ML estimates (not first-principles results)

Q: What does ML-r2SCAN+U give for MnAlCoBO₆ [C2/c]?
A: The shear modulus is 114 GPa.

Task: estimate the ML-r²SCAN result for In₃PdS [Cmcm].
Answer: shear modulus 25 GPa

Task: estimate the ML-r²SCAN result for Ca₃Ni₂Si₄ [C2/m].
Answer: shear modulus 47 GPa

Task: estimate the ML-r2SCAN+rVV10 result for Rb2NaCrF6 [R-3m].
Answer: shear modulus 26 GPa

Q: What does ML-r2SCAN+rVV10 give for KNaZn2As2 [P-3m1]?
A: The shear modulus is 29 GPa.

Task: estimate the ML-r2SCAN+U result for Mn₃SO₆ [R3̄].
Answer: shear modulus 47 GPa

Task: estimate the ML-r²SCAN result for Mg₆Co₂CuNi₆ [Immm].
Answer: shear modulus 55 GPa

Task: estimate the ML-r²SCAN result for Ba₄Cu₃Zn [I4/mmm].
Answer: shear modulus 13 GPa

Task: estimate the ML-r²SCAN result for Th₅Sc₃SnTeSe₈ [P4mm].
Answer: shear modulus 37 GPa

Q: What does ML-r²SCAN give for Al₂AuGa₃ [P6̄m2]?
A: The shear modulus is 18 GPa.

Q: What does ML-r²SCAN give for SiSn₃Te₄PtPb₂ [P2₁/c]?
A: The shear modulus is 18 GPa.

Task: estimate the ML-r²SCAN result for Sr₂Ca₄Pt₃O₁₂ [Pnc2].
Answer: shear modulus 59 GPa

Task: estimate the ML-r2SCAN+U result for Ca₂Co(SeO₃)₃ [P1̄].
Answer: shear modulus 24 GPa

Task: estimate the ML-r2SCAN+rVV10 result for V₂Si₃Sn₁₀Se₁₃ [Pmma].
Answer: shear modulus 24 GPa

Task: estimate the ML-r2SCAN+rVV10 result for InMo3Se3 [P63/m].
Answer: shear modulus 24 GPa

Q: What does ML-r²SCAN give for Zr₆VSn [Pm3̄]?
A: The shear modulus is 45 GPa.